crystal	functional	remark	electron barrier [eV]
rutile RuO2(110) contact to tetragonal Cu2ZnSiTe4(001)	ML-r2SCAN+rVV10 with HSE06 band edges	this method failed a lab check	0.66
fcc Au(110) contact to cubic AlAs(100)	ML-r2SCAN+rVV10 with HSE06 band edges	this method failed a lab check	1.13
tetragonal TiAl(110) contact to trigonal Pr2O2Se(01-11)	ML-r2SCAN+rVV10 with HSE06 band edges	this method failed a lab check; 4f levels left out	0.76
cubic RuAl(100) contact to rhombohedral InSe(0001)	ML-r2SCAN+rVV10 with HSE06 band edges	this method failed a lab check	0.52
fcc Pt(100) contact to cubic Sc2O3(110)	ML-r2SCAN+rVV10 with HSE06 band edges	this method failed a lab check	2.80
cubic LaZn(110) contact to orthorhombic SrCO3(101)	ML-r2SCAN+rVV10 with HSE06 band edges	this method failed a lab check	1.20
MoSi2-type TaNi2(001) contact to rhombohedral Bi2Se3(0001)	ML-r2SCAN+rVV10 with HSE06 band edges	this method failed a lab check	-0.66
cubic HfRu(100) contact to cubic Sc2O3(110)	ML-r2SCAN+rVV10 with HSE06 band edges	this method failed a lab check	1.32
cubic AuZn(110) contact to α-B6O(10-11)	ML-r2SCAN+rVV10 with HSE06 band edges	this method failed a lab check	1.66
Pm-3m NbIr3(100) on Fd-3m Ge(111)	ML-r2SCAN+rVV10 with HSE06 band edges	this method failed a lab check	0.64
P42/mnm CoGa3(111) on F-43m GaP(111)A, fit 2	ML-r2SCAN+rVV10 with HSE06 band edges	this method failed a lab check	1.34
Fm-3m Al(100) on P42/mnm GeO2(100)	ML-r2SCAN+rVV10 with HSE06 band edges	this method failed a lab check	-0.21